# Output of a DFT surrogate for possibly hypothetical materials (not simulated directly)

Calculations on HfNbCAs [P63mc] with ML-r2SCAN yield a sunlight absorbed by an opaque piece of 45.7 %. Calculations on VRhSi [P-62m] with ML-r2SCAN yield a sunlight absorbed by an opaque piece of 43.7 %. Calculations on CaBeAs2 [Fmm2] with ML-r2SCAN yield a sunlight absorbed by an opaque piece of 59.5 %. With ML-r2SCAN, we obtain for Pt3Al7 [Cmm2] a sunlight absorbed by an opaque piece of 42.4 %.